# A fitted model's guesses for real and hypothetical materials

ML-r²SCAN run on ZrO₄Se in P2₁/m (remark: without LO-TO splitting) finished: highest zone-center phonon frequency = 904 cm-1